Crystal	Theory	Remark	Result
interface of GaAsSb (Sb content 87.5%) with In0.125Ga0.875As0.8125P0.1875, coherently strained to (001)-oriented GaAs0.25Sb0.75	ML-HSE06 with spin–orbit coupling	this method failed a lab check	conduction-band offset (In0.125Ga0.875As0.8125P0.1875 minus GaAs0.125Sb0.875) -0.53 eV
Al0.625Ga0.375N/In0.0625Al0.1875Ga0.75N on In0.1875Ga0.8125N(0001)	ML-HSE06 with spin–orbit coupling	this method failed a lab check	conduction-band offset (In0.0625Al0.1875Ga0.75N minus Al0.625Ga0.375N) -0.63 eV
interface of Al0.875Ga0.125As0.9375P0.0625 with InP, coherently strained to (110)-oriented GaAs	ML-HSE06 with spin–orbit coupling	this method failed a lab check	conduction-band offset (InP minus Al0.875Ga0.125As0.9375P0.0625) -0.30 eV
interface of InP with GaAsP (P content 37.5%), coherently strained to (001)-oriented GaAs	ML-HSE06 with spin–orbit coupling	this method failed a lab check	conduction-band offset (GaAs0.625P0.375 minus InP) 0.35 eV
interface of InGaSb (In content 62.5%) with In0.25Ga0.75As0.25Sb0.75, coherently strained to (001)-oriented AlSb	ML-HSE06 with spin–orbit coupling	this method failed a lab check	conduction-band offset (In0.25Ga0.75As0.25Sb0.75 minus In0.625Ga0.375Sb) -0.20 eV
interface of InAlN (In content 25%) with InGaN (In content 18.75%), coherently strained to (0001)-oriented GaN	ML-HSE06 with spin–orbit coupling	this method failed a lab check	conduction-band offset (In0.1875Ga0.8125N minus In0.25Al0.75N) -0.60 eV
interface of InAsP (P content 62.5%) with InAlP (In content 68.75%), coherently strained to (001)-oriented GaAs0.75P0.25	ML-HSE06 with spin–orbit coupling	this method failed a lab check	conduction-band offset (In0.6875Al0.3125P minus InAs0.375P0.625) 0.57 eV
interface of In0.5625Al0.1875Ga0.25As with SiGe (Ge content 21.875%), coherently strained to (001)-oriented Si0.25Ge0.75	ML-HSE06 with spin–orbit coupling	this method failed a lab check	conduction-band offset (Si0.78125Ge0.21875 minus In0.5625Al0.1875Ga0.25As) -0.21 eV
InP/Cd0.9375Mg0.0625S0.9375Te0.0625 on ZnSe(001)	ML-HSE06 with spin–orbit coupling	this method failed a lab check	conduction-band offset (Cd0.9375Mg0.0625S0.9375Te0.0625 minus InP) -0.30 eV
interface of CdSe with InGaAs (In content 87.5%), coherently strained to (001)-oriented In0.75Al0.25As	ML-HSE06 with spin–orbit coupling	this method failed a lab check	conduction-band offset (In0.875Ga0.125As minus CdSe) -0.20 eV
interface of SiGe (Ge content 96.875%) with Sn, coherently strained to (001)-oriented Si0.375Ge0.625	ML-HSE06 with spin–orbit coupling	this method failed a lab check	conduction-band offset (Sn minus Si0.03125Ge0.96875) -0.13 eV
interface of InAlAs (In content 6.25%) with GaAs, coherently strained to (001)-oriented In0.875Al0.125P	ML-HSE06 with spin–orbit coupling	this method failed a lab check	conduction-band offset (GaAs minus In0.0625Al0.9375As) -0.37 eV
interface of Si0.40625Ge0.5625Sn0.03125 with SiSn (Sn content 6.25%), coherently strained to (001)-oriented Si0.28125Ge0.71875	ML-HSE06 with spin–orbit coupling	this method failed a lab check	conduction-band offset (Si0.9375Sn0.0625 minus Si0.40625Ge0.5625Sn0.03125) -0.44 eV
In0.25Ga0.75N/In0.125Al0.8125Ga0.0625N on GaN(10−10)	ML-HSE06 with spin–orbit coupling	this method failed a lab check	conduction-band offset (In0.125Al0.8125Ga0.0625N minus In0.25Ga0.75N) 1.07 eV
interface of In0.3125Ga0.6875As0.5Sb0.5 with InAlAs (In content 56.25%), coherently strained to (001)-oriented GaAs	ML-HSE06 with spin–orbit coupling	this method failed a lab check	conduction-band offset (In0.5625Al0.4375As minus In0.3125Ga0.6875As0.5Sb0.5) 0.05 eV
interface of AlGaSb (Al content 68.75%) with InAlSb (In content 25%), coherently strained to (001)-oriented GaSb	ML-HSE06 with spin–orbit coupling	this method failed a lab check	conduction-band offset (In0.25Al0.75Sb minus Al0.6875Ga0.3125Sb) -0.02 eV
Al0.1875Ga0.8125P0.875Sb0.125/GaAs on GaAs(110)	ML-HSE06 with spin–orbit coupling	this method failed a lab check	conduction-band offset (GaAs minus Al0.1875Ga0.8125P0.875Sb0.125) -0.20 eV
interface of In0.625Al0.375As0.9375P0.0625 with AlAs, coherently strained to (110)-oriented Ge	ML-HSE06 with spin–orbit coupling	this method failed a lab check	conduction-band offset (AlAs minus In0.625Al0.375As0.9375P0.0625) 0.19 eV
In0.5Al0.5P/In0.5Al0.5As on GaAs(001)	ML-HSE06 with spin–orbit coupling	this method failed a lab check	conduction-band offset (In0.5Al0.5As minus In0.5Al0.5P) -0.02 eV
interface of Al0.1875Ga0.8125As0.3125Sb0.6875 with AlAsSb (Sb content 31.25%), coherently strained to (001)-oriented InP	ML-HSE06 with spin–orbit coupling	this method failed a lab check	conduction-band offset (AlAs0.6875Sb0.3125 minus Al0.1875Ga0.8125As0.3125Sb0.6875) -0.03 eV
interface of In0.8125Al0.125Ga0.0625As with InGaSb (In content 43.75%), coherently strained to (001)-oriented InAs	ML-HSE06 with spin–orbit coupling	this method failed a lab check	conduction-band offset (In0.4375Ga0.5625Sb minus In0.8125Al0.125Ga0.0625As) 0.65 eV
interface of MgSSe (Se content 87.5%) with Al0.625Ga0.375As0.625Sb0.375, coherently strained to (001)-oriented In0.125Al0.875As	ML-HSE06 with spin–orbit coupling	this method failed a lab check	conduction-band offset (Al0.625Ga0.375As0.625Sb0.375 minus MgS0.125Se0.875) 0.10 eV
AlAs0.1875Sb0.8125/In0.0625Al0.9375Sb on GaSb(001)	ML-HSE06 with spin–orbit coupling	this method failed a lab check	conduction-band offset (In0.0625Al0.9375Sb minus AlAs0.1875Sb0.8125) 0.10 eV
interface of Al0.75Ga0.25As0.25Sb0.75 with AlAsSb (Sb content 68.75%), coherently strained to (001)-oriented InAs	ML-HSE06 with spin–orbit coupling	this method failed a lab check	conduction-band offset (AlAs0.3125Sb0.6875 minus Al0.75Ga0.25As0.25Sb0.75) -0.11 eV